{"formula": "Pm-3m FeRh(100) on I-42m Cu2WS4(001)", "xc": "ML-r²SCAN+rVV10 with HSE06 band edges", "remark": "this method failed a lab check", "n-type SBH [eV]": 0.78}
{"formula": "Fm-3m Ag(111)/Pmn21 Cu3PSe4(110) stack", "xc": "ML-r²SCAN+rVV10 with HSE06 band edges", "remark": "this method failed a lab check", "n-type SBH [eV]": 0.43}
{"formula": "Fm-3m Ag(111) on Cmc21 Y3GaO6(110)", "xc": "ML-r²SCAN+rVV10 with HSE06 band edges", "remark": "this method failed a lab check", "n-type SBH [eV]": 2.38}
{"formula": "Pa-3 PdAs2(100)/F-43m ZnSe(110) stack", "xc": "ML-r²SCAN+rVV10 with HSE06 band edges", "remark": "this method failed a lab check", "n-type SBH [eV]": 1.16}
{"formula": "P63/mmc Zr(10-11) on F-43m InP(110)", "xc": "ML-r²SCAN+rVV10 with HSE06 band edges", "remark": "this method failed a lab check", "n-type SBH [eV]": 0.38}
{"formula": "Fm-3m Pt(111)/Pca21 CoAsS(010) stack", "xc": "ML-r²SCAN+rVV10 with HSE06 band edges", "remark": "this method failed a lab check", "n-type SBH [eV]": 0.81}
{"formula": "Pm-3m YMg(100) on P-6m2 InSe(0001)", "xc": "ML-r²SCAN+rVV10 with HSE06 band edges", "remark": "this method failed a lab check", "n-type SBH [eV]": 0.78}
{"formula": "P21/m Ta2Se3(10-1)/R-3m B(10-11) stack", "xc": "ML-r²SCAN+rVV10 with HSE06 band edges", "remark": "this method failed a lab check", "n-type SBH [eV]": 1.61}